Neural-network predictions for materials that may not exist:

With ML-r2SCAN on a learned potential's paths, we obtain for Ba migration by the interstitial mechanism in BaSnO4 (space group P2/c) (charge: 2, path: the easiest) a migration barrier E_m of 0.48 eV.